Estimated by a model fitted to DFT

compound, symmetry, case, functional, remark, result
4H-SiC, P63mc, F on Si's site next to S on C's site, surrogate hybrid DFT (HSE06), shallow levels aren't counted, (-/2-) CTL above the VBM 3.09 eV
monoclinic HfO2, P21/c, Ag on Hf's site next to Ti on Hf's site, estimated hybrid DFT (HSE06), shallow levels aren't counted, (+/0) CTL below the CBM 5.21 eV
monoclinic zirconium(IV) oxide, "P21/c, #14", substitutional nitrogen impurity at the oxygen site paired with a substitutional beryllium impurity at the zirconium site, ML-hybrid DFT (HSE06), -, "E_bind ((Be_Zr–N_O)^+ from Be_Zr^- + N_O^2+, isolated defects minus complex) 3.5 eV"